However they are worded, all statements below give machine-learned estimates of the named method's results, not calculations or measurements. Some random noise has been added.

What does ML-predicted HSE06 give for the neutral-pair binding energy of the nearest-neighbour configuration of a single Cr interstitial and Ni on a host lattice site in silicon? 2.4 eV.
[ML-predicted r2SCAN] The segregation energy (dopant energy at the best interface site minus that inside the semiconductor) for Ga on a host lattice site sitting between the Yb (fcc) film and the SiGe(001) surface (remark: an idealized interface) is -1.1 eV.
We report the ML-predicted r2SCAN+rVV10 relaxed work of separation for Al(111) on C49-type HfSi2(101) with 3/4 ML of B trapped beneath the film (remark: this method has passed no lab check, and failed one on pairs that react) as 1.98 J/m2.
Density functional theory with ML-predicted HSE06 puts the neutral-state binding energy for a defect pair in silicon with Ag substituting for Si next to an extra Ti atom between lattice sites at 1.92 eV.
We consider a defect pair in Ge (Fd-3m) with one Ru atom in an interstitial position next to an interstitial Pd atom, for which the ML-predicted HSE06 pair binding energy (neutral charge states, negative if unbound) is 0.9 eV.
For the film-substrate work of separation (including relaxation, with the impurity remaining on the surface where it is more stable) for TiN(001) in contact with SiC(110) (zinc blende structure) across an interface containing 2.8e14 S atoms per square centimetre (remark: this method failed its lab check), the ML-predicted r2SCAN+rVV10 value is 0.8 J/m².
Here the neutral complex binding energy for the 1NN complex of Zn at an interstitial site with O on the Te sublattice in ZnTe is given by ML-predicted HSE06 as 1.3 eV.
Evaluating the work of separation (relaxed separated slabs minus the joined interface, per unit area, with the impurity on its preferred side) for Ta(110) in contact with rock salt-type MgO(110) across an interface containing Al impurities at 1.3e15 cm⁻² (remark: not checked against measurements) with ML-predicted r2SCAN gives 1.69 J/m2.
The ML-predicted r2SCAN functional places the work of separation (relaxed separated slabs minus the joined interface, per unit area, with the impurity on its preferred side) for an overlayer of V(110) on Y2O3(110) (bixbyite structure) with N at a dose of 8.8e14 cm^-2 at the buried interface (remark: not checked against measurements) at 1.24 J/m².
In ML-predicted HSE06, the pair binding energy (neutral charge states, negative if unbound) associated with the Hf_i defect as a nearest neighbour of interstitial Cl in α-Al2O3 is 6.8 eV.
In this work, the total complex binding energy (summed formation energies of the neutral constituents minus that of the neutral cluster) for a dopant-vacancy complex of composition Be3AlV in Ge (Fd-3m) at the ML-predicted HSE06 level is about 1.6 eV.
At the ML-predicted r2SCAN level, the relaxed work of separation for Mg(0001) deposited over S at 5.8 atoms per nm² on YOF(0001) (rhombohedral oxyfluoride structure) (remark: not checked against measurements) is 0.7 J/m2.
